CsNaS in Cmcm
functional: ML-HSE
estimated band gap E_g: 3.5 eV

monoclinic Ca2Zn2TeO3(30-1) surface in C2, No. 5, from the bulk band edges
functional: ML-HSE
ionization energy: 5.1 eV

orthorhombic lead oxide (PbO) in Pbcm, No. 57, Hg atom occupying a Pb lattice site (HgPb)
functional: ML-r²SCAN+rVV10 with HSE06 band edges
remark: further charges may be stable
(0/-) acceptor level above the valence band: 1.9 eV

monoclinic silver cadmium aluminum oxide (AgCd2AlO4) in C2/m, No. 12
functional: ML-r²SCAN
direction-averaged phonon thermal conductivity of the isotopically pure crystal at room temperature from the Boltzmann transport equation with r2SCAN: 7 W/m-K

rhombohedral intermetallic Mg2PdCu2 in R-3m, No. 166
functional: ML-r²SCAN
estimated band gap E_g: 0.0 eV

crystalline cadmium deposited on a-ZrO2, with 7 interfacial O atoms per nm²
functional: ML-r²SCAN
remark: a learned potential made the glass; this method failed a lab check
effective gate work function φ_m,eff: 5.0 eV

amorphous La70Hf19Si11 oxide
functional: ML-r²SCAN
remark: a learned potential made the glass
low-frequency dielectric constant: 23

orthorhombic rubidium selenide (Rb2Se5) in P2_12_12_1, No. 19, (011) slab, from the bulk band edges
functional: ML-HSE
ionization energy: 4.8 eV